Estimated by a model fitted to DFT

surrogate r²SCAN+rVV10 gives cubic TaN(100) on cubic Nb3Al2C(100) a work of separation W_sep of 3.92 J m⁻². surrogate r²SCAN+rVV10 predicts that I4/mmm Mn2Au(103) on C2/m CuAl(11-2) has a work of separation W_sep of 2.54 J m⁻². surrogate r²SCAN+rVV10 predicts that Fd-3m LaRu2(110) on P63/mmc MoS2(0001) (remark: this method failed a lab check: work of separation) has a work of separation W_sep of 1.64 J m⁻². surrogate r²SCAN+rVV10 predicts that cubic AlP(100) on tetragonal Cu2CdSiTe4(001) has a work of separation W_sep of 0.8 J m⁻².